Task: estimate the ML-r2SCAN+rVV10 result for Ba4Pt3O9 [P1].
Answer: Young's modulus 105 GPa